Machine-learning estimates for possibly hypothetical materials (not first-principles results):

ML-DFT (r2SCAN) gives monoclinic Hg$_{2}$As$_{3}$P in P2$_{1}$ a Tr(κ$_{L}$)/3 of the isotopically pure material at room temperature (BTE, r2SCAN functional) of 0.66 W/(m·K).
ML-DFT (r2SCAN) predicts that a neutral O vacancy in triclinic Cu$_{11}$P$_{6}$O$_{26}$ in P-1 (in the oxygen-rich limit) has a defect formation enthalpy ΔH$_{f}$ of 3.15 eV.
ML-r2SCAN+rVV10 with HSE06 band edges predicts that the SrBiO$_{3}$(10-1) (P2$_{1}$/c)/bismuth oxyiodide (001) (P4/nmm) interface has a valence band offset ΔE$_{v}$ (positive if lower in BiOI) of 1.81 eV.
ML-r2SCAN with HSE06 band edges predicts that the titanium monosilicide/c-BN(001) interface (remark: this method failed a lab check) has an n-type Schottky barrier of 3.16 eV.
ML-DFT (r2SCAN) gives trigonal Nb$_{3}$Li$_{2}$O$_{6}$ in P-3m1 a predicted bandgap of 0.00 eV.
ML-hybrid DFT (HSE06) predicts that Te substituting for I in monoclinic trirhenium nonaiodide in P2$_{1}$/m (remark: further charges may be stable) has an ε(+1/0) − E$_{v}$ of 0.12 eV.
ML-DFT (r2SCAN) predicts that a crystalline Nb$_{3}$ZrN$_{4}$ electrode on zirconia (remark: a learned potential made the glass; this method failed a lab check) has a Φ$_{m}$,eff of 3.58 eV.
ML-hybrid DFT (HSE06) predicts that Si substituting for Zn in triclinic Ga$_{2}$Zn$_{3}$CdAg$_{2}$S$_{8}$ in P1 (remark: further charges may be stable) has an ε(+1/0) − E$_{v}$ of 2.06 eV.
ML-DFT (r2SCAN) gives monoclinic InLa$_{3}$Ge$_{3}$ in C2/m a ΔE$_{f}$ of -0.84 eV atom⁻¹.
ML-HSE06 with spin–orbit coupling predicts that Si0.65625Ge0.34375/Si0.71875Ge0.28125 on Si0.90625Sn0.09375(110) (remark: this method failed a lab check) has a conduction band offset ΔE$_{c}$ (positive if lower in Si$_{0.65625}$Ge$_{0.34375}$) of -0.04 eV.
ML-r2SCAN+rVV10 gives Sb$_{2}$Se$_{2}$S in bilayer form (remark: this method failed a lab check) a work of separation of 0.297 J/m².
ML-r2SCAN+rVV10 with HSE06 band edges predicts that a film of yttrium disilicide (11-20) (P6/mmm) on gallium fluoride (01-12) (R-3c) (remark: this method failed a lab check) has an n-type Schottky barrier of 0.84 eV.
ML-DFT (r2SCAN) predicts that a hexagonal Nb$_{2}$TiPB$_{4}$(10-16) slab in P6$_{3}$/mmc has an electron work function of 4.21 eV.
ML-r2SCAN on a learned potential's paths gives O migration by the vacancy mechanism in Gd2O3 in Fd-3m (charge: -2, path: the easiest) a migration energy barrier of 0.82 eV.
ML-DFT (r2SCAN) gives monoclinic Ga$_{2}$Y$_{3}$Si$_{2}$ in C2/m a plasma energy of 3.24 eV.
ML-DFT (r2SCAN) gives Mg3Al2GaSb3P2 in Cc a total (electronic + ionic) dielectric constant of 12.1.
ML-hybrid DFT (HSE06) gives interstitial O in tetragonal KTa$_{3}$O$_{12}$Se$_{2}$ in P-42m (remark: further charges may be stable) an ε(+1/0) − E$_{v}$ of 1.65 eV.
ML-hybrid DFT (HSE06) gives a Cu interstitial defect in tetragonal In$_{2}$AsP in P-4m2 (remark: further charges may be stable) an ε(+1/0) − E$_{v}$ of 0.87 eV.
ML-DFT (r2SCAN) gives a neutral Cr vacancy in rhombohedral RhCrC$_{2}$ in R-3m (in the chromium-rich limit) a defect formation enthalpy ΔH$_{f}$ of 2.87 eV.
ML-r2SCAN with HSE06 band edges gives the Ta$_{2}$Ni/InAlAs$_{2}$(001) interface (remark: this method failed a lab check) an n-type Schottky barrier of 0.66 eV.
ML-DFT (r2SCAN) predicts that a hexagonal CuInSi(0001) slab in P6$_{3}$/mmc has a surface energy σ of 0.49 J/m².
an ML model of a learned potential gives glassy Se-As-S (24 at.% As and 15 at.% S, balance Se) a density of 3.89 g/cm^3.
ML-DFT (r2SCAN) gives MgYGaO4 in Imma (remark: without LO-TO splitting) an ω$_{max}$(Γ) of 674 cm⁻¹.
ML-DFT (r2SCAN) gives a monoclinic AlAuMg$_{2}$O$_{4}$(10-1) slab in P2/m (from the bulk band edges) an E$_{vac}$ − E$_{VBM}$ of 4.40 eV.